A fitted model's guesses for real and hypothetical materials.

* hexagonal La (P63/mmc), dilute Pt solute: ML-r2SCAN meta-GGA solution energy E_sol (elemental solute reference) -1.62 eV
* rhombohedral Au (R-3m), dilute Zr solute: ML-r2SCAN+rVV10 solution energy E_sol (elemental solute reference) -1.52 eV